According to ML-DFT-r2SCAN, neutral Va$_{\mathrm{Ba}}$ in monoclinic YBaK$_{2}$Se$_{3}$Br [P2$_{1}$/m] (under barium-rich conditions) has an E$_{f}$ of 7.01 eV.

At the ML-DFT-r2SCAN level, non-crystalline 46.5Al$_{2}$O$_{3}$·18.4Ta$_{2}$O$_{5}$·24.6SiO$_{2}$·10.5Y$_{2}$O$_{3}$ (remark: a learned potential made the glass) shows a predicted gap with tail states of 4.02 eV.

According to ML-r2SCAN+rVV10, triclinic BiAgCs$_{4}$Te$_{3}$O [P-1] has an effective mass of a hole (m*$_{h}$) of 3.9 mₑ.

According to ML-DD-RSH-CAM, Ho$_{\mathrm{Sr}}$ in triclinic SrGe$_{2}$O$_{5}$ [P-1] (remark: further charges may be stable; 4f levels left out) has a (0/1+) CTL above the VBM of 5.71 eV.

According to ML-r2SCAN+rVV10, the interface between TiN(001) and rutile-type SnO$_{2}$(100) (remark: this method failed a lab check) has an ideal work of separation of 1.86 J/m2.

At the ML-DFT-r2SCAN level, a (101) slab of monoclinic Al$_{5}$Ti$_{7}$ [P2/m] shows a work function of 4.14 eV.

At the ML-DFT-r2SCAN level, orthorhombic Ni$_{2}$Ca$_{3}$La [Pmc2$_{1}$] shows a plasma frequency of 2.06 eV.

At the ML-DFT-HSE06 level, monoclinic Cd$_{2}$TeO$_{5}$ [C2/c] shows an electronic contribution to the dielectric constant of 3.96.